Approximate values: calculated results with some random noise added.

Evaluating the segregation energy from bulk GaN for F_i at the Al0.25Ga0.75N/GaN(0001) heterointerface (2.85 x 10^14 cm^-2) with approximate HSE06 gives -0.11 eV.
Checked the approximate r2SCAN pairing energy (V_Cu[-] + V_Cu[-] -> (V_Cu-V_Cu)[2-], > 0 is attractive) for a Cu-site vacancy paired with a Cu-site vacancy in Cu2O (copper(I) oxide) (Pn-3m) and got -0.32 eV.
In the approximate r2SCAN description of a Ga-site vacancy paired with a Si-for-Ga substitution in GaN (gallium(III) nitride), the ε(2-/-) − Ev is 1.8 eV.
For N migration by the interstitial mechanism in ZnTe (F-43m, zinc-blende, charge -1) (remark: The final single points moved r2SCAN's barrier by +0.13 eV, so it depends on the k-points, or on which electronic state a run finds), the energy barrier for three-dimensional migration at the approximate HSE06 level of theory is 1.22 eV.
Here the VBM of WSe2 relative to LaBO3 for a WSe2 (0001)/LaBO3 (011) stack is given by approximate r2SCAN+rVV10 with HSE06 band edges as about 1.1 eV.
At the approximate HSE06 level, the segregation energy from bulk Si0.5Ge0.5 for an interstitial oxygen impurity at the film-substrate interface of Si0.5Ge0.5 on Si(001) (1.69 x 10^14 cm^-2) (remark: the alloy is an ordered stand-in) is about 0.0 eV.
Entry for BiOCl/MoxW1−xSe2 (x = 0.75) bilayer (remark: this method failed a lab check: barrier for holes): approximate r2SCAN+rVV10 with HSE06 band edges VBM of Mo0.75W0.25Se2 relative to BiOCl = 2.5 eV.
With exchange and correlation described by approximate HSE06 + SOC, the VBM of InAs relative to AlSb for the junction between InAs and AlSb, (110) orientation, at the in-plane lattice constant of GaSb is about -0.26 eV.
